Estimates for ideal, clean interfaces

Task: estimate the estimated r2SCAN+rVV10 result for a film of PrMg$_{2}$(111) (Fd-3m) on Zn(0001) (P6$_{3}$/mmc).
Answer: work of separation 1.98 J/m²

Task: estimate the estimated r2SCAN+rVV10 result for a film of OsAs$_{2}$(010) (Pnnm) on HfO$_{2}$(111) (Fm-3m).
Answer: work of separation 0.79 J/m²

Task: estimate the estimated r2SCAN+rVV10 result for a film of Mo$_{5}$Si$_{3}$(110) (I4/mcm) on TbHg(100) (Pm-3m).
Answer: work of separation 3.32 J/m²

Q: What does estimated r2SCAN+rVV10 give for a film of TbMg(100) (Pm-3m) on InTaO$_{4}$(110) (P2/c) (remark: this method failed a lab check: work of separation)?
A: The work of separation is 3.22 J/m².

Task: estimate the estimated r2SCAN+rVV10 result for R-3 CaSnO3(01-12) on P63/mmc MoTe2(0001).
Answer: work of separation 0.39 J/m²

Task: estimate the estimated r2SCAN+rVV10 result for a film of LuVO$_{4}$(110) (I4$_{1}$/amd) on BaSe(100) (Fm-3m).
Answer: work of separation 0.37 J/m²

Q: What does estimated r2SCAN+rVV10 give for a film of NbSe$_{2}$(0001) (P6$_{3}$/mmc) on YPd$_{3}$(111) (Pm-3m)?
A: The work of separation is 1.99 J/m².

Task: estimate the estimated r2SCAN+rVV10 result for P6/mmm BaAg5(10-10) on Immm K2PtS2(001) (remark: this method failed a lab check: work of separation).
Answer: work of separation 0.45 J/m²

Q: What does estimated r2SCAN+rVV10 give for a film of Ni$_{3}$Si(110) (Pm-3m) on TiRu(100) (Pm-3m)?
A: The work of separation is 5.15 J/m².

Task: estimate the estimated r2SCAN+rVV10 result for a film of ScRh$_{3}$(100) (Pm-3m) on Gd$_{3}$NbO$_{7}$(010) (Cmcm) (remark: this method failed a lab check: work of separation).
Answer: work of separation 1.26 J/m²

Q: What does estimated r2SCAN+rVV10 give for Fm-3m TaC(100) on P-3m1 SiTe2(10-10)?
A: The work of separation is 0.78 J/m².

Task: estimate the estimated r2SCAN+rVV10 result for a film of TaBO$_{4}$(110) (I4$_{1}$/amd) on BeAl$_{2}$O$_{4}$(100) (Pnma).
Answer: work of separation 1.19 J/m²